Estimates from a network trained on simulations for possibly hypothetical materials (not first-principles results)

According to ML-r²SCAN with HSE06's shift, amorphous Zr51Ti31Hf18 oxide (remark: a learned potential made the glass; this method failed a lab check) has an estimated optical gap E$_{opt}$ from Tauc extrapolation of 4.35 eV. According to ML-r²SCAN+rVV10, Cu(111) on cubic perovskite-structured SrMoO$_3$(110) (remark: this method failed a lab check) has a work of separation W$_{sep}$ of 1.50 J/m^2. According to ML-HSE06 + SOC, the interface of GaPSb (Sb content 6.25%) with HgZnSe (Hg content 6.25%) (substrate: In$_{0.25}$Ga$_{0.75}$As(001)) (remark: this method failed a lab check) has a conduction band offset of the second layer with respect to the first layer of -0.03 eV. According to ML-r²SCAN+rVV10, In(101) on FeSi-structured RhSi(001) (remark: this method failed a lab check) has a work of separation W$_{sep}$ of 1.73 J/m^2. At the ML-DFT (r2SCAN) level, glassy Te$_{0.6}$Sr$_{0.4}$O$_{1.105}$N$_{0.33}$ (remark: a learned potential made the glass) shows a formation energy E$_f$ of -1.73 eV atom⁻¹. At the ML-r²SCAN+rVV10 level, monolayer WSSe (Se side down) on Tl(10-10) shows an unrelaxed W$_{sep}$ of 0.37 J/m^2. At the ML-r²SCAN+rVV10 level, P-3m1 PtTe2(0001) on P63/mmc TlInS2(0001) (remark: this method failed a lab check) shows a work of separation W$_{sep}$ of 0.25 J/m^2. At the ML-DFT (r2SCAN) level, NbGa$_3$Ir$_6$Pt$_2$ intermetallic [#65] shows an E$_{form}$ of -0.45 eV atom⁻¹.